# Predictions of a model fitted to DFT for real and hypothetical materials (not simulated directly)

With ML-r2SCAN+rVV10, we obtain for delafossite KCeS₂ a vibrational free energy (600 K) of -162 meV/atom.
With ML-DFT (r2SCAN), we obtain for the (130) surface of LiZn(SO₄)F (lithium zinc fluorosulfate) [C2/c, #15] (from the bulk band edges) an electron affinity of 2.66 eV.
With ML-r2SCAN+rVV10, we obtain for cubic ZrO₂(110) with a Fe₂O₃(011̄2) overlayer an interface dipole of 0.95 eV.
With ML-r2SCAN shifted to the HSE06 gap, we obtain for SnF2 [C2/c] an efficiency of an ideal solar cell 0.5 μm thick by direct absorption of 0.2 %.
With ML-DFT (r2SCAN), we obtain for HfGe [P6/mmm, #191] (remark: probably metallic, and in good metals electrons carry most of the heat) a minimum lattice thermal conductivity of 0.723 W/(m K).
Calculations on KAlBi [Immm, #71] with ML-DFT (r2SCAN) yield an interband ε2 (5 eV) of 5.64.
With ML-DFT (r2SCAN), we obtain for La₅Sn₂Bi [I4/mcm, #140] a states at the Fermi level of 0.659 per eV per atom.
Calculations on Ti₂NbN [R3̄m, #166] with ML-DFT (r2SCAN) yield a lowest plasmon of 13.0 eV.
Calculations on NdBrF₂ [Cmcm, #63] with ML-r2SCAN+U yield a hole density of states mass of 3.13 m_e.
Calculations on Zr₃VGaBi₈ [F4̄3m, #216] with ML-DFT (r2SCAN) yield a spin polarisation of current of -27 %.
With ML-hybrid DFT (HSE06), we obtain for Sr₃Ni₃O₈ [R3̄c, #167] an estimated least direct gap of 2.52 eV.
With ML-HSE06 with spin–orbit coupling, we obtain for the Ge₀.₆₈₇₅Si₀.₃₁₂₅–Si₀.₀₆₂₅Ge₀.₈₄₃₇₅Sn₀.₀₉₃₇₅ heterointerface, (001) orientation, at the in-plane lattice constant of Ge an estimated second layer's gap of 0.536 eV.